{"formula": "amorphous N0.55Fe0.33Si0.12", "xc": "ML-DFT (r2SCAN)", "remark": "a learned potential made the glass; the modulus is about 15% above a fully relaxed glass's", "E [GPa]": 132}
{"formula": "Fe2NiB", "sg": "I-4", "case": "(301) surface", "xc": "ML-DFT (r2SCAN)", "surface energy γ [J m-2]": 2.6}
{"formula": "NiSi2 (111) contact to ML Bi2Se3", "xc": "ML-r2SCAN+rVV10", "unrelaxed work of adhesion [J m-2]": 0.5}
{"formula": "amorphous Ge0.4Te0.3Se0.18Sb0.12", "xc": "ML-r2SCAN+D3", "remark": "a learned potential made the glass", "predicted band gap excluding tail states [eV]": 1.1}
{"formula": "GeS2", "sg": "P21/c", "case": "Cl_S, in the growth that favours it most", "xc": "ML-r2SCAN+rVV10 with HSE06 band edges", "remark": "further charges may be stable", "defect formation energy at mid-gap [eV]": 1.0}
{"formula": "SrLi2GeSe3S", "sg": "Cm", "xc": "ML-r2SCAN+rVV10", "electron effective mass [mₑ]": 0.4}
{"formula": "AuOF", "sg": "R-3", "xc": "ML-DFT (r2SCAN)", "high-frequency dielectric constant": 3.9}
{"formula": "TcIn8As7S32", "sg": "I-4", "xc": "ML-r2SCAN+rVV10", "mean linear CTE at 300 K [10⁻⁶/K]": 12}
{"formula": "La2InS3", "sg": "P-3m1", "case": "(10-12) surface", "xc": "an ML model of the study of adsorption in HSE06+D4 (starting from r2SCAN's structures)", "E_ads of CO (HSE06+D4) [eV]": -0.6}
{"formula": "Na3K3B2As4", "sg": "C2/c", "xc": "ML-r2SCAN+rVV10", "remark": "without LO-TO splitting", "maximum zone-center phonon frequency (no LO-TO splitting) [cm-1]": 950}
{"formula": "BiLiSiS4", "sg": "P4/nnc", "case": "neutral V_Bi, Bi-rich", "xc": "ML-DFT (r2SCAN)", "E_form [eV]": 3.2}
{"formula": "Rb2TeAsCl2F7", "sg": "P31c", "xc": "ML-HSE06 with spin-orbit coupling where it matters, over all directions", "electron effective mass [mₑ]": 1.8}
{"formula": "amorphous ZrSiOx (Zr:Si = 86:14)", "xc": "ML-DFT (r2SCAN)", "remark": "a learned potential made the glass", "static k value": 21}
{"formula": "K3Sr2SbO6", "sg": "C2/m", "case": "(131) surface", "xc": "ML-RPBE", "hydrogen adsorption energy calculated with the RPBE functional [eV]": -0.3}
{"formula": "RhCaAsF", "sg": "P4/nmm", "xc": "ML-DFT (r2SCAN)", "formation energy per atom [eV per atom]": -2.2}
{"formula": "ScRhIn2O6", "sg": "P21/c", "xc": "ML-r2SCAN+U", "modulus of rigidity [GPa]": 76}